Machine-learning estimates, not calculations

Formula  Space group  Case  Theory  Result
2H-WS2  P63/mmc  Ga replacing a W atom paired with an extra, interstitial O atom  estimated HSE06  binding energy with pair and constituents neutral 0.49 eV
wurtzite ZnO  -  substitutional Sc on the Zn site paired with a single Ta atom replacing Zn at nearest-neighbour distance  ML-HSE06  energy released by the reaction Sc_Zn(+1) + Ta_Zn(+3) → Sc_Zn–Ta_Zn(+4) -1.27 eV